Estimated by a model fitted to DFT

1. 4H-CSi in P6₃mc, Sb–As defect pair (Sb_Si–As_Si): ML-estimated hybrid DFT (HSE06) complex binding energy for neutral pair from neutral constituents (positive = bound) -0.06 eV
2. monoclinic O₂Zr, Ni–Ca defect pair (Niᵢ–Ca_Zr): ML-predicted hybrid DFT (HSE06) complex binding energy for neutral pair from neutral constituents (positive = bound) 4.24 eV
3. HfSiO4 in I41/amd, Sn on Hf's site next to interstitial O: ML-hybrid DFT (HSE06) complex binding energy for neutral pair from neutral constituents (positive = bound) 0 eV
4. zinc-blende SiGe in F-43m, C on Si's site next to Zn on Ge's site, an ordered alloy: ML-hybrid DFT (HSE06) complex binding energy for n-type limit, E_F = E_c (positive = bound) 0.3 eV
5. 2H-MoS₂, vacancy–Nb defect pair (V_S–Nb_Mo): surrogate hybrid DFT (HSE06) complex binding energy for neutral pair from neutral constituents (positive = bound) 0.06 eV
6. corundum (Al₂O₃), N–C defect pair (Nᵢ–C_O): estimated hybrid DFT (HSE06) complex binding energy for (C_O–Nᵢ)⁺² formed from C_O⁺² + Nᵢ⁰ (positive = bound) 3.79 eV
7. hexagonal La2O3 in P-3m1, P on O's site next to interstitial O: ML-hybrid DFT (HSE06) complex binding energy for E_F = E_v + E_g/2 (positive = bound) 2.67 eV
8. BN in F-43m, Be on B's site next to Mn on B's site: ML-predicted hybrid DFT (HSE06) complex binding energy for n-type limit, E_F = E_c (positive = bound) -0.71 eV